ML-r2SCAN+rVV10 predicts that BeSiAs2 in Pna21 has a B<sub>0</sub> of 85 GPa.

ML-r2SCAN gives rubidium sulfide (Rb<sub>3</sub>S<sub>4</sub>) in Cmmm a B<sub>0</sub> of 15 GPa.

ML-r2SCAN gives the Zr-Ta-Ga-Pt compound Zr<sub>3</sub>TaGa<sub>16</sub>Pt<sub>5</sub> in I4/mmm a B<sub>0</sub> of 133 GPa.

ML-r2SCAN predicts that Ta<sub>5</sub>Ni<sub>3</sub>P<sub>5</sub>Pd<sub>2</sub> in Pmma has a B<sub>0</sub> of 217 GPa.